compound; symmetry; system; method; remark; result
UScB4; P6/mmm; -; ML-r²SCAN; -; resistivity ρ at 300 K 14.3 micro-ohm cm
Y5Sn3; P4/mmm; -; ML-GGA-PBEsol; -; resistivity ρ at 300 K 66 micro-ohm cm
crystalline NbRu on amorphous HfO2; -; -; ML-r²SCAN; "a learned potential made the glass; this method failed a lab check"; Φm,eff 4.07 eV
Sr7Sn(BO3)6; R-3; at 300 K; ML-r²SCAN; -; isotope-pure lattice thermal conductivity (LTC) 1.22 W/(m K)
crystalline V3ZrC4/a-ZrO2 interface; -; -; ML-r²SCAN; a learned potential made the glass; unrelaxed work of separation 1.66 J m⁻²
AlHf2O3 (011); P21/m; -; ML-r²SCAN; -; WF 3.71 eV
Pt3Cr/a-Al2O3 interface; -; -; ML-r²SCAN; "a learned potential made the glass; this method failed a lab check"; Φm,eff 5.07 eV
Ca3NiW2O10; P-1; (11-1) surface; ML-r²SCAN; -; ionization potential 5.64 eV